Surrogate-model predictions

According to ML-r²SCAN+rVV10, P4/nmm LaOBr(001) on Pnnm FeSe2(101) (remark: this method failed a lab check) has an ideal work of separation of 0.32 J m⁻².
According to ML-r²SCAN+rVV10 with HSE06 band edges, Ge on Al's site in Ag2InAlSe4 (space group I-4) (in the growth that favours it most) (remark: further charges may be stable) has a formation energy ΔEf with the Fermi level at the center of the bandgap of 0.39 eV.